Formula, Space group, Theory, Largest atomic magnetic moment [μB]
NbCo2Pt intermetallic, "Fm-3m, cubic", ML-r²SCAN, 1.5
MnCu2CO2F6, "P-1, triclinic", ML-r²SCAN, 3.7
K2OsTaO6 (potassium osmium tantalum oxide), "Fm-3m, cubic", ML-HSE, 1.3
NaMn11Ge11O32(ScO4), P1, ML-HSE, 4
Ir3Mg5, Pmma, ML-r²SCAN, 0.26
Bi5Mo2S12 (bismuth molybdenum sulfide), "C2/m, monoclinic", ML-r²SCAN, 1.1
Sr15AuCu8O24 (strontium gold copper oxide), "C2, monoclinic", ML-r2SCAN+U, 0.5
TaFeCdCaO6, "R3, rhombohedral", ML-r2SCAN+U, 4
Mn4Ge2Mo3CN4, "P4/mmm, tetragonal", ML-r²SCAN, 3.3
IrSi29N40, P1, ML-r²SCAN, 0.35
Mn2Au5Ga intermetallic, "Pbam, orthorhombic", ML-r²SCAN, 4
CoGaTaO5, P3m1, ML-r2SCAN+rVV10, 2.5